These calculated values have been blurred a little, so none is exact

[approximate DFT-HSE06] alpha-Al2O3 (R-3c), Y on Al's site next to Zn on Al's site: binding energy (positive if they attract) (Y_Al(+1) + Zn_Al(+1) → Y_Al–Zn_Al(+2)) = 0.18 eV
[approximate DFT-HSE06] HfO2 (No. 29), O_{i}–O_{i} complex: binding energy (positive if they attract) (O_i(0) + O_i(0) → O_i–O_i(0)) = -0.11 eV